Machine-learning estimates, not calculations

cubic CoGa(110)/tetragonal TaMoN(001)
functional: ML-r²SCAN+rVV10
work of separation: 1.9 J/m²

hexagonal Ti₂AlN(0001)/cubic Sr₃BiN(110)
functional: ML-r²SCAN+rVV10
remark: this method failed a lab check: work of separation
work of separation: 1.1 J/m²

orthorhombic OsP₂(001)/hexagonal ScAl₃C₃(0001)
functional: ML-r²SCAN+rVV10
work of separation: 1.9 J/m²

orthorhombic GeS(001)/cubic InP(110)
functional: ML-r²SCAN+rVV10
work of separation: 0.4 J/m²

F-43m TaRuSb(110) on F-43m CdS(110)
functional: ML-r²SCAN+rVV10
work of separation: 1.9 J/m²

F-43m InP(100) on Pnma Sb2Se3(100)
functional: ML-r²SCAN+rVV10
work of separation: 0.4 J/m²

tetragonal CuGaS₂(101)/orthorhombic InOF(011)
functional: ML-r²SCAN+rVV10
work of separation: 0.8 J/m²

Fm-3m Au(111) on R-3m RbHoS2(0001)
functional: ML-r²SCAN+rVV10
remark: this method failed a lab check: work of separation
work of separation: 0.4 J/m²

cubic TaN(100)/orthorhombic TiGe₂(010)
functional: ML-r²SCAN+rVV10
work of separation: 2.1 J/m²

P63/mmc Sr(0001) on Pnma NdBO3(011)
functional: ML-r²SCAN+rVV10
remark: this method failed a lab check: work of separation
work of separation: 1.1 J/m²

tetragonal NbAs(001)/tetragonal Si₃Ge(110) [diamond structure (100)]
functional: ML-r²SCAN+rVV10
remark: this method failed a lab check: work of separation
work of separation: 3.5 J/m²

rhombohedral Pt₂Te₃(0001)/tetragonal PtS(100)
functional: ML-r²SCAN+rVV10
remark: this method failed a lab check: work of separation
work of separation: 1.1 J/m²